# Neural-network predictions for real and hypothetical materials

Formula; Theory; Remark; Electron Schottky barrier [eV]
NbRu(101) contact on Ba3W2O9(01-12); ML-r2SCAN+rVV10 with HSE06 band edges; this method failed a lab check; 0.79
Ni2Si(001) contact on MoO3(100); ML-r2SCAN+rVV10 with HSE06 band edges; this method failed a lab check; 0.22
P21/m MoTe2(001) on Fm-3m CaO(100); ML-r2SCAN+rVV10 with HSE06 band edges; this method failed a lab check; 4.28
NbIr(101) contact on Ca2SnO4(010); ML-r2SCAN+rVV10 with HSE06 band edges; this method failed a lab check; 0.72
P-6m2 MoC(10-10) on Pbcn AlTaO4(010); ML-r2SCAN+rVV10 with HSE06 band edges; this method failed a lab check; 2.04
Fm-3m Rh(100) on P-3m1 BaMg2As2(0001), fit 2; ML-r2SCAN+rVV10 with HSE06 band edges; this method failed a lab check; 0.31
C2/m TaAs2(100) on Fm-3m Ba2MgWO6(110); ML-r2SCAN+rVV10 with HSE06 band edges; this method failed a lab check; 0.52
LaRu2(110) contact on RbTmS2(0001); ML-r2SCAN+rVV10 with HSE06 band edges; "this method failed a lab check; 4f levels left out"; 2.46
ZrPtGe(100) contact on CaWO4(101); ML-r2SCAN+rVV10 with HSE06 band edges; this method failed a lab check; 0.59
LaH2(111) contact on La2Zr2O7(110); ML-r2SCAN+rVV10 with HSE06 band edges; this method failed a lab check; 1.07
Ta(110) contact on CuBr(110); ML-r2SCAN+rVV10 with HSE06 band edges; this method failed a lab check; 0.95
Zn(0001) contact on rhombohedral Ga2O3(0001); ML-r2SCAN+rVV10 with HSE06 band edges; this method failed a lab check; 1.19
Pm-3m Ti3InN(111) on P42/mnm GeO2(100), fit 2; ML-r2SCAN+rVV10 with HSE06 band edges; this method failed a lab check; -0.13
Ni3P(100) contact on AlN(10-10); ML-r2SCAN+rVV10 with HSE06 band edges; this method failed a lab check; 3.02
Ru(0001) contact on trigonal CaBr2(0001); ML-r2SCAN+rVV10 with HSE06 band edges; this method failed a lab check; 1.61
I4/mmm In(101) on Pna21 ZnSiN2(010), fit 2; ML-r2SCAN+rVV10 with HSE06 band edges; this method failed a lab check; 2.23
Fm-3m Cu(100) on I4/mmm Ba2ZnN2(110), fit 4; ML-r2SCAN+rVV10 with HSE06 band edges; this method failed a lab check; 0.02
TiN(100) contact on AlInAs2(100) [zincblende (110)]; ML-r2SCAN+rVV10 with HSE06 band edges; this method failed a lab check; 0.73
Au(111) contact on BaO2H2(10-1), lattice match 2; ML-r2SCAN+rVV10 with HSE06 band edges; this method failed a lab check; 4.09
LaRh2(100) contact on cubic HfO2(111); ML-r2SCAN+rVV10 with HSE06 band edges; this method failed a lab check; 1.64
ThRh3(100) contact on Ba3MgNb2O9(01-11); ML-r2SCAN+rVV10 with HSE06 band edges; this method failed a lab check; 0.73
Zr3AlN(010) contact on Sr2GeSe4(100), lattice match 2; ML-r2SCAN+rVV10 with HSE06 band edges; this method failed a lab check; 0.44
P63/mmc Er(10-11) on R-3c InF3(01-12); ML-r2SCAN+rVV10 with HSE06 band edges; "this method failed a lab check; 4f levels left out"; -0.08
Fm-3m Ag(111) on P63/mmc BaNiO3(11-20); ML-r2SCAN+rVV10 with HSE06 band edges; this method failed a lab check; 0.44